Surrogate-model predictions

Crystal; Symmetry; System; Functional; Result
Hf0.5Zr0.5O2 in hafnia's polar orthorhombic form, with Hf and Zr in alternate (001) planes; -; nearest-neighbor pair of Zn replacing a Zr atom and Ti substituting for Hf; ML-estimated HSE06; association energy for Ti_Hf(0) + Zn_Zr(-1) → Ti_Hf–Zn_Zr(-1) 0.29 eV
zinc-blende GaAs; -; Be_Ga-C_i complex; estimated HSE06; binding energy when E_F lies at mid-gap 0.56 eV
4H-carborundum; P63mc; vanadium substitutional on Si next to a vanadium substitutional on Si; surrogate HSE06; binding energy (vanadium_Si^{+} + vanadium_Si^{+} → (vanadium_Si-vanadium_Si)^{2+}, positive means attraction) -0.3 eV
baddeleyite-type HfO2; -; Y on Hf's site next to interstitial N; surrogate HSE06; binding energy evaluated at mid-gap -0.03 eV
wurtzite ZnO; -; C on O's site next to In on Zn's site; ML-estimated HSE06; binding energy (positive if they attract) (C_O(+2) + In_Zn(+1) → C_O–In_Zn(+3)) -0.74 eV
α-quartz SiO2; -; Sb on Si's site next to interstitial K; estimated HSE06; binding energy (positive if they attract) (Sb_Si(+1) + K_i(+1) → Sb_Si–K_i(+2)) -0.99 eV
CuAu-I ordered InGaAs2; -; complex of lithium at a gallium site and a titanium atom occupying a gallium site, an ordered alloy; ML-HSE06; neutral binding energy 1.01 eV
InGaZnO4; P2/m; Mg_Zn-Na_Ga pair, an ordered alloy; surrogate HSE06; complex binding energy, Mg_Zn(0) + Na_Ga(-2) → Mg_Zn–Na_Ga(-2) -0.01 eV
c-BN; -; K on B's site next to interstitial Fe; estimated HSE06; fixed-charge binding energy for K_B(0) + Fe_i(+1) → K_B–Fe_i(+1) 2.75 eV
bixbyite Sc2O3; -; Fe occupying one Sc site and substitutional S on the O site side by side; ML-estimated HSE06; binding energy (positive if they attract) (Fe_Sc(0) + S_O(0) → Fe_Sc–S_O(0)) 0.87 eV
wurtzite GaN; -; Hf on the Ga sublattice adjacent to Sr on the Ga sublattice; ML-estimated HSE06; energy lowering upon pairing, Hf_Ga(+1) + Sr_Ga(-1) → Hf_Ga–Sr_Ga(0) 0.54 eV
alpha-Al2O3; -; N on the O sublattice in the first coordination shell of Nb at a site normally held by Al; surrogate HSE06; binding energy (attraction positive) for N_O(+3) + Nb_Al(+2) → N_O–Nb_Al(+5) -1.8 eV
sinoite (Si2N2O); -; tungsten in place of one silicon atom beside a Sr_Si substitution; ML-predicted HSE06; fixed-charge binding energy for Sr_Si(-1) + W_Si(+2) → Sr_Si–W_Si(+1) 1.98 eV
β-Si3N4; -; P in place of one N atom paired with an extra, interstitial Mn atom; estimated HSE06; charge-neutral pair binding energy 0.55 eV
diamond cubic Si; Fd-3m; Ag on Si's site next to Pd on Si's site; surrogate HSE06; binding energy (positive if they attract) (Ag_Si(0) + Pd_Si(+1) → Ag_Si–Pd_Si(+1)) 1.55 eV
β-Ga2O3; -; complex of Si substituting for Ga and a Cl interstitial; surrogate HSE06; neutral-state association energy 1.04 eV
cubic Y2O3; Ia-3; nearest-neighbour pair of Se substituting for O and a single Y interstitial; estimated HSE06; energy lowering upon pairing, Se_O(0) + Y_i(+3) → Se_O–Y_i(+3) 0.43 eV
cubic diamond (C); -; Be_i interstitial next to a Cu_i interstitial; ML-predicted HSE06; binding energy for Be_i(+1) + Cu_i(0) → Be_i–Cu_i(+1) 1.41 eV